Approximate values from a learned model

ML-HSE06+SOC run on In₀.₅Al₀.₁₈₇₅Ga₀.₃₁₂₅As–Al₀.₇₅Ga₀.₂₅As₀.₈₁₂₅P₀.₁₈₇₅ heterointerface, pseudomorphic on In₀.₁₂₅Al₀.₈₇₅As(001) (remark: this method failed a lab check) finished: conduction band offset ΔE_c (positive if lower in the first layer) = 0.4 eV